Surrogate-model predictions

estimated r2SCAN+rVV10 predicts that LaRu<sub>2</sub>(110) with a NbAu<sub>2</sub>(11-20) overlayer has an ideal work of separation (W<sub>sep</sub>) of 3.82 J m-2. estimated r2SCAN+rVV10 predicts that Ba(110)/Nb<sub>2</sub>C(01−12) (anti-CdI2 type) (remark: this method has passed no lab check, and failed one on pairs that react) has a separation work of 1.65 J m-2. estimated r2SCAN+rVV10 predicts that Ta<sub>2</sub>B(001) with a Pt(110) overlayer has an ideal work of separation (W<sub>sep</sub>) of 5.96 J m-2. estimated r2SCAN+rVV10 predicts that Mo<sub>3</sub>B<sub>2</sub>(201) with a Na(100) overlayer has an ideal work of separation (W<sub>sep</sub>) of 1.41 J m-2. estimated r2SCAN+rVV10 gives C2221 BaNb2O6(001) on Fm-3m RbF(100) an ideal work of separation (W<sub>sep</sub>) of 1.19 J m-2. estimated r2SCAN+rVV10 predicts that Mo(111) with a V<sub>3</sub>Sn(111) overlayer has an ideal work of separation (W<sub>sep</sub>) of 5.03 J m-2. estimated r2SCAN+rVV10 gives Rh(100) with a V<sub>3</sub>Ge(100) overlayer an ideal work of separation (W<sub>sep</sub>) of 5.49 J m-2. estimated r2SCAN+rVV10 gives Ti<sub>3</sub>Se<sub>4</sub>(10-10) with a Mo<sub>3</sub>B<sub>2</sub>(201) overlayer an ideal work of separation (W<sub>sep</sub>) of 2.14 J m-2. estimated r2SCAN+rVV10 gives BaCO<sub>3</sub>(001) with an AlGaN<sub>2</sub>(110) [wurtzite (10-10)] overlayer an ideal work of separation (W<sub>sep</sub>) of 1.3 J m-2. estimated r2SCAN+rVV10 gives SrCuAs(10-10) with a Pd<sub>16</sub>S<sub>7</sub>(110) overlayer (remark: this method failed a lab check: work of separation) an ideal work of separation (W<sub>sep</sub>) of 1.82 J m-2. estimated r2SCAN+rVV10 predicts that KCl(100) with a LiBr(100) overlayer has an ideal work of separation (W<sub>sep</sub>) of 0.2 J m-2. estimated r2SCAN+rVV10 gives CoSi(110) with an YAg(111) overlayer an ideal work of separation (W<sub>sep</sub>) of 2.96 J m-2.